Values estimated by a neural network (not calculations):

1. orthorhombic CeTlCl5 [Immm, orthorhombic]: ML-r²SCAN shifted to the HSE06 gap photon energy at which the direct absorption coefficient reaches 1 μm⁻¹ 2.74 eV
2. monoclinic LuRb2Si4O10F [P21/m, monoclinic]: ML-r²SCAN shifted to the HSE06 gap photon energy at which the direct absorption coefficient reaches 1 μm⁻¹ 7.27 eV
3. trigonal Li2EuTe2 [P-3m1, trigonal]: ML-r²SCAN+rVV10 shifted to the HSE06 gap photon energy at which the direct absorption coefficient reaches 1 μm⁻¹ 2.44 eV
4. monoclinic Ca2O2Br3 [C2/m, monoclinic]: ML-r²SCAN+rVV10 shifted to the HSE06 gap photon energy at which the direct absorption coefficient reaches 1 μm⁻¹ 3.46 eV